Machine-learning estimates for materials that may not exist (not calculations):

Calculations on K2Mn3V2O8(CO3) (P63/m, No. 176) with ML-HSE06 yield an estimated band gap of 3.33 eV.

Calculations on BiGaO3 (P21212, No. 18) with ML-HSE06 yield an estimated band gap of 3.86 eV.